We used a machine-learned model to estimate what the named method would give for every value below; these are not calculations or measurements. Some random noise has been added.

At the ML-predicted r2SCAN level, the relaxed separation work for the Bi(0001)/LaScO3(010) (orthorhombic perovskite structure) stack with an amount of Cl equivalent to 1.43 ML between the layers (remark: not checked against measurements) is about 1.22 J/m².
In the ML-predicted r2SCAN description of the Co(0001)/Ta-ended TaN(10-11) (tungsten carbide structure) stack with S impurities at 7.6e14 cm⁻² between the layers (remark: not checked against measurements), the interfacial work of separation (both surfaces relaxed, impurity retained by the one that binds it more strongly) is 2.02 J/m2.
Within ML-predicted r2SCAN, the relaxed separation work for Ta-ended tungsten carbide-type TaN(10-11) coated with Co(0001), with 2.5 Cl atoms per square nanometre at the boundary (remark: not checked against measurements) comes to 2.0 J/m².
Q: What is the ML-predicted r2SCAN separation energy per unit area (after relaxation, impurity kept on the side that minimizes the energy) for C49-type TiSi2(010) covered first with 2.7 atoms/nm² of N and then with Sn(100) (remark: not checked against measurements)? A: about 0.7 J/m².
